{"formula": "cubic LaAu₄Sn₁₂", "sg": "Im-3, No. 204", "xc": "ML-DFT (r2SCAN)", "shear modulus [GPa]": 22}
{"formula": "CuIrO4", "sg": "I-4", "xc": "ML-DFT (r2SCAN)", "shear modulus [GPa]": 17}
{"formula": "CsNaZnSiSe4", "sg": "P4/nbm", "xc": "ML-r2SCAN+rVV10", "shear modulus [GPa]": 13}
{"formula": "orthorhombic CsK₂CuS₂", "sg": "Pnnm, No. 58", "xc": "ML-r2SCAN+rVV10", "shear modulus [GPa]": 8}
{"formula": "orthorhombic Y₂Ti₃V₁₀Co₂Pt₄", "sg": "Immm, No. 71", "xc": "ML-DFT (r2SCAN)", "shear modulus [GPa]": 76}
{"formula": "Pt3PbCd2", "sg": "P6322", "xc": "ML-DFT (r2SCAN)", "shear modulus [GPa]": 40}
{"formula": "cubic ScBiPtAg", "sg": "F-43m, No. 216", "xc": "ML-DFT (r2SCAN)", "shear modulus [GPa]": 17}
{"formula": "tetragonal Zn₄CoSn", "sg": "P4₂/mnm, No. 136", "xc": "ML-DFT (r2SCAN)", "shear modulus [GPa]": 42}